Estimated by a model fitted to DFT

{"formula": "GeTe(11-20) (R3m) on a NaNO3(0001) (R-3c) substrate", "xc": "estimated r2SCAN+rVV10", "work of separation [J/m²]": 0.2}
{"formula": "KH(100) (Fm-3m) on a NaInSe2(10-14) (R-3m) substrate", "xc": "estimated r2SCAN+rVV10", "work of separation [J/m²]": 0.5}
{"formula": "ZrH2(112) (I4/mmm) on a CdS(11-20) (P63mc) substrate", "xc": "estimated r2SCAN+rVV10", "remark": "this method failed a lab check: work of separation", "work of separation [J/m²]": 1.4}
{"formula": "NiTe2(0001) (P-3m1) on a V3S(110) (I-42m) substrate", "xc": "estimated r2SCAN+rVV10", "work of separation [J/m²]": 1.7}